A machine-learned model estimated all of the following values to approximate the stated functional; they are not calculations or measurements. Some random noise has been added.

The ML-estimated r2SCAN data give the interface segregation energy (lowest-energy interface site minus semiconductor bulk site) for the Te-on-Si substitution sitting between the Ru film and the Si(111) surface (remark: an idealized interface) as about -1.3 eV.
Based on ML-estimated r2SCAN, the segregation energy (best interface site versus semiconductor bulk, negative values favour pile-up) for interstitial C at the boundary between Si(001) and a film of CuS2 (remark: an idealized interface) is estimated at -1.71 eV.
The ML-estimated r2SCAN functional places the segregation energy (final minus initial energy as the dopant leaves the semiconductor interior for the best interface site) for one H atom in an interstitial position at the Zr2Si/Ge(001) interface (remark: an idealized interface) at -1.64 eV.
At the ML-estimated r2SCAN level, the energy of segregation (dopant at the optimal interface site minus dopant in the semiconductor) for an interstitial S atom at the interface between ZrSi2 and Ge(111) (remark: an idealized interface) is -2.2 eV.
If ML-estimated r2SCAN is used for one Zr atom in an interstitial position where Pt2Si (ThH2 type) meets Si(110) (remark: an idealized interface), the resulting segregation energy (dopant energy at the best interface site minus that inside the semiconductor) is -1.9 eV.
Modelling Se at a site normally held by Si at the interface between TaGe2 and Si(110) (remark: an idealized interface) with ML-estimated r2SCAN, one finds that the interface segregation energy (lowest-energy interface site minus semiconductor bulk site) is -2.8 eV.
The ML-estimated r2SCAN prediction for the dopant segregation energy (best interface site relative to the semiconductor interior, negative if the interface is preferred) of B occupying one Si site located at the Si(110)/ZrC boundary (remark: an idealized interface) is -1.2 eV.
The short answer is that the ML-estimated r2SCAN segregation energy (negative when the best interface site is more stable than a site inside the semiconductor) for the Mo3Ge (A15)/Si(110) heterointerface hosting an extra Zr atom between lattice sites (remark: an idealized interface) is -2.80 eV.
ML-estimated r2SCAN predicts the segregation energy per dopant atom for an interstitial Na atom at the buried interface of RhSi-covered Ge(110) (remark: an idealized interface) to be -1.2 eV.
The predicted bulk-to-interface transfer energy (dopant energy at the best interface site minus that in the semiconductor) for B substituting for Si where YSb meets Si(001) (remark: an idealized interface), using ML-estimated r2SCAN, is -0.3 eV.
For the interface segregation energy (lowest-energy interface site minus semiconductor bulk site) of the amorphous Ga2O3/Si3Ge(001) heterointerface hosting C on a host lattice site (remark: an idealized interface; a learned potential made the glass), ML-estimated r2SCAN yields about -1.0 eV.
The entry for the P-on-Ge substitution where Ti (hcp) meets Ge(001) (remark: an idealized interface) records the ML-estimated r2SCAN segregation energy (negative when the best interface site is more stable than a site inside the semiconductor) as -2.6 eV.
Turning to an extra Ni atom between lattice sites at the buried interface of Ta5Si3-covered Si(111) (remark: an idealized interface), the ML-estimated r2SCAN bulk-to-interface transfer energy (dopant energy at the best interface site minus that in the semiconductor) amounts to -1.10 eV.
According to ML-estimated r2SCAN, the segregation energy (best interface site versus semiconductor bulk, negative values favour pile-up) for a single B atom replacing Si at the plane of contact between HfGe and SiGe(001) (remark: an idealized interface) equals -0.71 eV.
Q: What is the ML-estimated r2SCAN interfacial segregation energy (energy at the preferred interface site, taking the semiconductor interior as zero) for the P_Si substitutional defect where amorphous Y0.6B0.4O1.5 meets Si(001) (remark: an idealized interface; a learned potential made the glass)? A: about -0.4 eV.
In the case of amorphous Hf0.6Mg0.4O1.6 on Si(001) with the Cu interstitial at the interface (remark: an idealized interface; a learned potential made the glass), the interfacial segregation energy (energy at the preferred interface site, taking the semiconductor interior as zero) from ML-estimated r2SCAN is -0.3 eV.
The best-site segregation energy (interface minus semiconductor interior) for a single C interstitial at the interface of Al (fcc) on Si(110) (remark: an idealized interface), according to ML-estimated r2SCAN, is -2.45 eV.
